## Sc$_3$Zn$_3$In$_5$NiO$_{11}$ [R-3m, no. 166]
ML-DFT-r2SCAN results
modulus of elasticity in shear: 51 GPa

## HfAl$_3$Fe$_{10}$Pd$_6$ [R3, no. 146]
ML-DFT-r2SCAN results
modulus of elasticity in shear: 52 GPa

## Gd3Y3Zn4Ni12 [Im-3m]
ML-r2SCAN+rVV10 results
modulus of elasticity in shear: 52 GPa

## Gd$_2$CCl [P6$_3$/mmc, no. 194]
ML-r2SCAN+D4 results
modulus of elasticity in shear: 48.2 GPa

## Zn$_3$In$_2$O$_4$ [I222, no. 23]
ML-DFT-r2SCAN results
modulus of elasticity in shear: 26.6 GPa

## GeZr$_4$In$_3$ [P4/mmm, no. 123]
ML-DFT-r2SCAN results
modulus of elasticity in shear: 54 GPa

## Cu$_2$Mg$_2$Rh [Immm, no. 71]
ML-DFT-r2SCAN results
modulus of elasticity in shear: 40.1 GPa

## La5Y3Sb8 [R-3m]
ML-r2SCAN+rVV10 results
modulus of elasticity in shear: 35.4 GPa

## Cs2NaY(BH4)6 [Fm-3]
ML-DFT-r2SCAN results
modulus of elasticity in shear: 8.5 GPa

## Ti35Ta [P-6m2]
ML-DFT-r2SCAN results
modulus of elasticity in shear: 47.2 GPa

## Ba$_3$Sr$_3$Ca$_2$Ti$_{15}$Ga$_{12}$ [Cm, no. 8]
ML-DFT-r2SCAN results
modulus of elasticity in shear: 28.8 GPa

## Zr3Y2Si3 [Fmm2]
ML-DFT-r2SCAN results
modulus of elasticity in shear: 72 GPa

## Ti$_6$Co$_5$ [I4/mmm, no. 139]
ML-DFT-r2SCAN results
modulus of elasticity in shear: 82 GPa

## BaSr$_3$SbAsTe [I4mm, no. 107]
ML-DFT-r2SCAN results
modulus of elasticity in shear: 19.9 GPa

## LaIrSb$_2$ [Cmcm, no. 63]
ML-DFT-r2SCAN results
modulus of elasticity in shear: 35.6 GPa

## MnFe$_2$Rh$_2$SO$_8$ [P-1, no. 2]
ML-r2SCAN+U results
modulus of elasticity in shear: 53 GPa